Estimated by a model fitted to DFT

formula & method & remark & interfacial work of separation [J/m^2] \\
\hline
P63/mmc Ta3AlC2(0001) on Pnnm InS(101) & estimated r²SCAN+rVV10 & this method failed a lab check: work of separation & 3 \\
film of tungsten(110) (Im$\bar{3}$m) on potassium tetrafluoroaluminate (001) (P4/mbm) & estimated r²SCAN+rVV10 & this method failed a lab check: work of separation & 0.2 \\
film of IrGe(001) (Pnma) on potassium chloride (100) (Fm$\bar{3}$m) & estimated r²SCAN+rVV10 & this method failed a lab check: work of separation & 0.4 \\
film of magnesium germanium phosphide (001) (I$\bar{4}$2d) on calcium monophosphide (10$\bar{1}$0) (P$\bar{6}$2m) & estimated r²SCAN+rVV10 & - & 1.5 \\
film of NdGa$_2$(10$\bar{1}$1) (P6/mmm) on AuSn(0001) (P6$_3$/mmc) & estimated r²SCAN+rVV10 & - & 2.2 \\
film of Pd$_3$Sn(111) (Pm$\bar{3}$m) on zirconium disulfide (0001) (P$\bar{3}$m1) & estimated r²SCAN+rVV10 & this method failed a lab check: work of separation & 0.8 \\
film of indium(001) (I4/mmm) on tetrapalladium sulfide (100) (P$\bar{4}$2$_1$c) & estimated r²SCAN+rVV10 & - & 3 \\
film of Nb$_3$Te(110) (Pm$\bar{3}$n) on Ca$_2$Ga$_2$O$_5$(010) (Ima2) & estimated r²SCAN+rVV10 & this method failed a lab check: work of separation & 3.1 \\
film of HfRu(100) (Pm$\bar{3}$m) on TaRu(110) (P4/mmm) & estimated r²SCAN+rVV10 & - & 5.3 \\
film of lanthanum dihydride (111) (Fm$\bar{3}$m) on NdMg$_2$(111) (Fd$\bar{3}$m) & estimated r²SCAN+rVV10 & - & 1.3 \\
film of cadmium telluride (110) (F$\bar{4}$3m) on gadolinium scandate (100) (Pnma) & estimated r²SCAN+rVV10 & - & 0.5 \\
film of silicon(100) (Fd$\bar{3}$m) on cadmium sulfide (100) (F$\bar{4}$3m) & estimated r²SCAN+rVV10 & - & 1.9 \\
ruthenium(0001) in contact with B-terminated magnesium diboride (10$\bar{1}$4) & estimated r²SCAN+rVV10 & this method has passed no lab check, and failed one on pairs that react & 3.7 \\
film of CoPt(001) (P4/mmm) on gallium selenide (0001) (P$\bar{6}$m2) & estimated r²SCAN+rVV10 & this method failed a lab check: work of separation & 0.9 \\
film of barium orthotitanate (001) (P2$_1$/c) on copper cadmium germanium sulfide (010) (Pmn2$_1$) & estimated r²SCAN+rVV10 & - & 0.8 \\
P63/mcm Nb5N6(0001) on R-3m KNdTe2(0001) & estimated r²SCAN+rVV10 & this method failed a lab check: work of separation & 1 \\
P-6m2 TaN(10-11) on P6/mmm VB2(10-11) & estimated r²SCAN+rVV10 & - & 5.9 \\
film of zirconium monosilicide (010) (Cmcm) on silver(100) (Fm$\bar{3}$m) & estimated r²SCAN+rVV10 & - & 2.2 \\
film of nickel monosilicide (011) (Pnma) on tungsten carbide (10$\bar{1}$0) (P$\bar{6}$m2) & estimated r²SCAN+rVV10 & - & 3.1 \\
film of bismuth oxyselenide (103) (I4/mmm) on magnesium phosphide (110) (Ia$\bar{3}$) & estimated r²SCAN+rVV10 & - & 1.3 \\
magnesium(0001) in contact with zinc fluoride (100) & estimated r²SCAN+rVV10 & this method has passed no lab check, and failed one on pairs that react & 1.3 \\
I4/mmm NbPd3(101) on C2/m Y2Si2O7(010) & estimated r²SCAN+rVV10 & this method failed a lab check: work of separation & 2.2 \\
film of dihafnium sulfide (0001) (P6$_3$/mmc) on zinc telluride (100) (F$\bar{4}$3m) & estimated r²SCAN+rVV10 & this method failed a lab check: work of separation & 2.2 \\
Pm-3m LaPb3(100) on I-42d ZnGeP2(100) & estimated r²SCAN+rVV10 & this method failed a lab check: work of separation & 1.3 \\
film of LaPd$_3$(111) (Pm$\bar{3}$m) on Ti$_2$AlC(0001) (P6$_3$/mmc) & estimated r²SCAN+rVV10 & - & 3.7 \\
film of Bi$_4$Se$_3$(0001) (R$\bar{3}$m) on AlTi$_4$N$_3$(0001) (P6$_3$/mmc) & estimated r²SCAN+rVV10 & - & 3.3 \\
film of K$_2$PtS$_2$(001) (Immm) on aluminum nitride (10$\bar{1}$0) (P6$_3$mc) & estimated r²SCAN+rVV10 & - & 0.5 \\
film of potassium(100) (Im$\bar{3}$m) on ceria(110) (Fm$\bar{3}$m) & estimated r²SCAN+rVV10 & this method failed a lab check: work of separation & 0.8 \\
film of osmium(10$\bar{1}$1) (P6$_3$/mmc) on palladium monosilicide (101) (Pnma) & estimated r²SCAN+rVV10 & - & 4.3 \\
film of SrTl(110) (Pm$\bar{3}$m) on cesium fluoride (100) (Fm$\bar{3}$m) & estimated r²SCAN+rVV10 & this method failed a lab check: work of separation & 0.4 \\
film of gold(111) (Fm$\bar{3}$m) on Cr$_3$C(010) (Pnma) & estimated r²SCAN+rVV10 & - & 4.1 \\
film of zirconium monosilicide (111) (Cmcm) on ruthenium dioxide (110) (P4$_2$/mnm) & estimated r²SCAN+rVV10 & - & 3.2 \\